Q: What does ML-PBEsol+U give for Rb3AcBi2O6 (space group P-1)?
A: The static k value is 12.

Task: estimate the ML-r2SCAN+U and HSE06 result for RbSeO2F (space group P2_1/m).
Answer: static k value 5.8

Task: estimate the ML-r2SCAN result for Sr4ZrN4 (space group P2_1).
Answer: static k value 16

Task: estimate the ML-r2SCAN and r2SCAN+rVV10 result for ordered GaS0.5Se0.5 (space group P-6m2).
Answer: static k value 9

Q: What does ML-r2SCAN+U and HSE06 give for Tl2Mn3F8 (space group Cmmm)?
A: The static k value is 14.

Q: What does ML-r2SCAN and r2SCAN+rVV10 give for CsSmS2 (space group R-3m)?
A: The static k value is 12.

Task: estimate the ML-r2SCAN result for Nb2Ni3S8 (space group Pbam).
Answer: static k value 15

Task: estimate the ML-r2SCAN and HSE06 result for BaAg2ZnF8 (space group P-1).
Answer: static k value 8

Q: What does ML-r2SCAN and r2SCAN+rVV10 give for ordered ZnTe0.8Se0.2 (space group I-4)?
A: The static k value is 10.

Task: estimate the ML-r2SCAN result for LiCaZnAlO4 (space group Pc).
Answer: static k value 8

Task: estimate the ML-r2SCAN+U and HSE06 result for Na5La3Eu2Ta10O35 (space group Cc).
Answer: static k value 46

Q: What does ML-r2SCAN give for BaSi4O9 (space group P321)?
A: The static k value is 9.

Task: estimate the ML-r2SCAN result for chromium(II) orthosilicate (Cr2SiO4) (space group Fddd).
Answer: static k value 9

Q: What does ML-r2SCAN+U give for Ca2NiO4 (space group Imma)?
A: The static k value is 13.

Q: What does ML-r2SCAN and r2SCAN+rVV10 give for germanium disulfide (GeS2) (space group Cc)?
A: The static k value is 7.

Task: estimate the ML-r2SCAN result for Zn4Cd3CO9 (space group C2).
Answer: static k value 11

Task: estimate the ML-r2SCAN result for Ca2BeZnS4 (space group I-42m).
Answer: static k value 12

Task: estimate the ML-r2SCAN and r2SCAN+rVV10 result for Si3GeAs8 (space group Pbam).
Answer: static k value 11

Task: estimate the ML-r2SCAN result for Mn2O2(O2) (space group Immm).
Answer: static k value 19

Task: estimate the ML-r2SCAN+U and HSE06 result for Y2NiRuO6 (space group P2_1/c).
Answer: static k value 16

Task: estimate the ML-r2SCAN and r2SCAN+rVV10 result for Ba3LaGaS6 (space group R-3c).
Answer: static k value 16

Q: What does ML-r2SCAN+U and HSE06 give for Mg2HfSnO6 (space group R3)?
A: The static k value is 13.

Task: estimate the ML-HSEsol result for CdAl3As3Te (space group Pmn2_1).
Answer: static k value 10

Q: What does ML-r2SCAN+U and HSE06 give for GdNiSb3NO10 (space group P2_1)?
A: The static k value is 13.

Q: What does ML-r2SCAN give for Sr2ZnRhO6 (space group R-3)?
A: The static k value is 33.

Q: What does ML-r2SCAN give for Sr3As4O13 (space group P-1)?
A: The static k value is 10.

Task: estimate the ML-r2SCAN+U and HSE06 result for SrCrF5 (space group P212121).
Answer: static k value 7

Task: estimate the ML-r2SCAN result for SrMg5S6 (space group C2/m).
Answer: static k value 20

Task: estimate the ML-r2SCAN result for Zn3GaO3N (space group P3m1).
Answer: static k value 9

Q: What does ML-r2SCAN give for Mg2TiNbO5N (space group P-1)?
A: The static k value is 20.

Q: What does ML-r2SCAN give for TbZnPO (space group R-3m)?
A: The static k value is 17.

Task: estimate the ML-r2SCAN+U and HSE06 result for MgMnAlO4 (space group P4122).
Answer: static k value 9